Surrogate-model predictions

{"formula": "Ag(111)/NaCl(001) stack", "xc": "ML-predicted r2SCAN+rVV10", "remark": "this method failed a lab check: a work of adhesion's change between two substrates", "work of separation (WoS) [J m-2]": 0.38}
{"formula": "YNi₂(111) on NaNO₃(0001)", "xc": "ML-predicted r2SCAN+rVV10", "remark": "this method failed a lab check: work of separation", "work of interfacial separation [J m-2]": 4.13}
{"formula": "Ac(100) on RbBr(110)", "xc": "ML-predicted r2SCAN+rVV10", "remark": "this method failed a lab check: work of separation", "work of interfacial separation [J m-2]": 0.38}
{"formula": "Sb(0001)/diamond-type C(110) stack", "xc": "ML-predicted r2SCAN+rVV10", "remark": "this method failed its lab check", "work of separation (WoS) [J m-2]": 1.81}
{"formula": "RbTbS₂(0001) on BaAu₂P₄(001)", "xc": "ML-predicted r2SCAN+rVV10", "work of interfacial separation [J m-2]": 0.25}
{"formula": "NiGe(101) on TeO₂(110)", "xc": "ML-predicted r2SCAN+rVV10", "remark": "this method failed a lab check: work of separation", "work of interfacial separation [J m-2]": 0.83}
{"formula": "Re(0001)/Mo-terminated Mo₃Si(001) stack", "xc": "ML-predicted r2SCAN+rVV10", "remark": "this method has passed no lab check, and failed one on pairs that react", "work of separation (WoS) [J m-2]": 4.51}
{"formula": "I4/mmm Y2BiO2(101) on Pm-3m TmMg(100)", "xc": "ML-predicted r2SCAN+rVV10", "work of interfacial separation [J m-2]": 2.22}
{"formula": "I41/amd Mo2N(001) on P63/mmc MnSb(10-10)", "xc": "ML-predicted r2SCAN+rVV10", "work of interfacial separation [J m-2]": 2.2}
{"formula": "Ru₅Si₃(110) on SnTe(110)", "xc": "ML-predicted r2SCAN+rVV10", "remark": "this method failed a lab check: work of separation", "work of interfacial separation [J m-2]": 2.28}
{"formula": "R-3m NaYS2(0001) on P-3m1 SrMg2Sb2(0001)", "xc": "ML-predicted r2SCAN+rVV10", "work of interfacial separation [J m-2]": 0.47}
{"formula": "Pd₃S(111) on GeSe(100)", "xc": "ML-predicted r2SCAN+rVV10", "remark": "this method failed a lab check: work of separation", "work of interfacial separation [J m-2]": 1.63}
{"formula": "Pm-3m YPd3(100) on Cmce Ga(111)", "xc": "ML-predicted r2SCAN+rVV10", "work of interfacial separation [J m-2]": 3.43}
{"formula": "Nb₂AlC(0001) on AlInP₂(112) [zincblende (110)]", "xc": "ML-predicted r2SCAN+rVV10", "remark": "this method failed a lab check: work of separation", "work of interfacial separation [J m-2]": 3.12}
{"formula": "CuPd(110)/Nb₂C(0001) stack", "xc": "ML-predicted r2SCAN+rVV10", "remark": "this method has passed no lab check, and failed one on pairs that react", "work of separation (WoS) [J m-2]": 4.65}
{"formula": "CoAl(110) on LiCl(110) (rock salt structure)", "xc": "ML-predicted r2SCAN+rVV10", "remark": "this method failed a lab check: a work of adhesion's change between two substrates", "work of separation (WoS) [J m-2]": 0.38}
{"formula": "Fm-3m GeTe(111) on Cmc21 Rb2S3(110)", "xc": "ML-predicted r2SCAN+rVV10", "work of interfacial separation [J m-2]": 0.42}
{"formula": "Pm-3m NdZn(110) on F-43m InP(110)", "xc": "ML-predicted r2SCAN+rVV10", "remark": "this method failed a lab check: work of separation", "work of interfacial separation [J m-2]": 1.76}
{"formula": "Pm-3m HfIr3(100) on Pm-3m TiRu(100)", "xc": "ML-predicted r2SCAN+rVV10", "work of interfacial separation [J m-2]": 6.26}
{"formula": "YMg(110) on HoS(100)", "xc": "ML-predicted r2SCAN+rVV10", "work of interfacial separation [J m-2]": 1.34}
{"formula": "TmTl(111) on TiO₂(101) (P4₂/mnm)", "xc": "ML-predicted r2SCAN+rVV10", "remark": "this method failed a lab check: work of separation", "work of interfacial separation [J m-2]": 2.71}
{"formula": "Pmmn Cu3Ge(100) on Pnma GdAlO3(110)", "xc": "ML-predicted r2SCAN+rVV10", "remark": "this method failed a lab check: work of separation", "work of interfacial separation [J m-2]": 0.78}
{"formula": "HfGe₂(010) on KErTe₂(11-20)", "xc": "ML-predicted r2SCAN+rVV10", "remark": "this method failed a lab check: work of separation", "work of interfacial separation [J m-2]": 0.96}
{"formula": "NaH(100) on SrTiO₃(100)", "xc": "ML-predicted r2SCAN+rVV10", "work of interfacial separation [J m-2]": 1.01}